Machine-learning estimates

| Crystal | Space group | System | Functional | Remark | Result |
|---|---|---|---|---|---|
| MnFeB<sub>2</sub> | Pmmn, #59 | - | ML-r²SCAN | - | unscreened plasma frequency 3.57 eV |
| Cu8Ag | I4/mmm | (301) surface | ML-r²SCAN | - | E<sub>vac</sub> − E<sub>F</sub> 4.76 eV |
| amorphous boron silicon oxide (B<sub>0.71</sub>Si<sub>0.29</sub>O<sub>1.645</sub>) | - | - | ML-r2SCAN+rVV10 | a learned potential made the glass | volumetric mass density 2.05 g/cm^3 |
| Cu<sub>2</sub>MnSnSeS<sub>3</sub> | Cm, #8 | - | ML-r²SCAN | - | effective mass of holes 1.21 mₑ |
| Ba3MoO5 | I4/mcm | (110) surface | ML-r²SCAN | - | specific surface energy 0.71 J/m^2 |
| β-(In<sub>0.125</sub>Ga<sub>0.875</sub>)<sub>2</sub>O<sub>3</sub>/β-(Al<sub>0.625</sub>Ga<sub>0.375</sub>)<sub>2</sub>O<sub>3</sub> heterojunction, coherently strained to (−201)-oriented β-Al<sub>0.75</sub>Ga<sub>1.25</sub>O<sub>3</sub> | - | - | an ML model of a dielectric-dependent hybrid with spin–orbit coupling | this method failed a lab check | ΔE<sub>v</sub> (first layer relative to the second layer) 0.50 eV |
| cubic Cu(100) covered by cubic ErMg(100), coincidence cell 3 | - | - | ML-r2SCAN+rVV10 | this method failed a lab check | work of separation (WoS) 2.86 J/m^2 |
| Cd<sub>2</sub>OTe | I-42d, #122 | V<sub>O</sub>, under the most favorable growth conditions for the defect | ML-r2SCAN with HSE06 band edges | further charges may be stable | formation energy ΔE<sub>f</sub> with the Fermi level at the center of the bandgap -0.15 eV |